Learned estimates of DFT results for possibly hypothetical materials (not simulated directly):

Crystal; Symmetry; Theory; Static refractive index n(0)
hexagonal La3CdCoS7; P6_3, #173; ML-r2SCAN shifted to the HSE06 gap; 2.64
trigonal RaSr2S3; P-3m1, #164; ML-r2SCAN+rVV10 shifted to the HSE06 gap; 2.09
monoclinic SrFeNbO5; C2/c, #15; ML-r2SCAN shifted to the HSE06 gap; 2.08
Au16H10BrF3N2S; P-1; ML-r2SCAN+rVV10 shifted to the HSE06 gap; 2.91
Ca3PbCl8; R-3m; ML-r2SCAN+rVV10 shifted to the HSE06 gap; 1.79
triclinic K4Sr2NpUS8; P-1, #2; ML-r2SCAN+rVV10 shifted to the HSE06 gap; 2.14
triclinic C10H8Ti2O6V2Zn; P-1, #2; ML-r2SCAN+rVV10 shifted to the HSE06 gap; 2.14
monoclinic MgBi2S4; C2/m, #12; ML-r2SCAN+rVV10 shifted to the HSE06 gap; 2.91
trigonal TlFeGaF6; P312, #149; ML-r2SCAN+U shifted to the HSE06 gap; 1.550
triclinic K4Rb2Mn3Cl12F6; P-1, #2; ML-r2SCAN+U+rVV10 shifted to the HSE06 gap; 1.84
trigonal ThP2O6F2; P-3m1, #164; ML-r2SCAN+rVV10 shifted to the HSE06 gap; 1.60
monoclinic Mg2InAlCl4; Cm, #8; ML-r2SCAN+rVV10 shifted to the HSE06 gap; 2.22
triclinic C15H14INO4; P1, #1; ML-r2SCAN+rVV10 shifted to the HSE06 gap; 1.77
monoclinic SrCaAs2O5; P2_1/c, #14; ML-r2SCAN shifted to the HSE06 gap; 1.86
orthorhombic ScRhO3; Cmcm, #63; ML-r2SCAN shifted to the HSE06 gap; 2.50
tetragonal Rb3Sr2Br2F5; I4/mmm, #139; ML-r2SCAN shifted to the HSE06 gap; 1.541